Estimated by a model fitted to DFT

ML-predicted HSE06 gives a nearest-neighbor Y_{Al}–P_{Al} pair in corundum (Al2O3) (remark: shallow levels aren't counted) a (2-/4-) charge transition level above the VBM of 7.24 eV.
ML-predicted HSE06 predicts that a nearest-neighbor V_{O}–As_{O} pair in A-type La2O3 (remark: shallow levels aren't counted) has a (5+/3+) charge transition level above the VBM of 1.79 eV.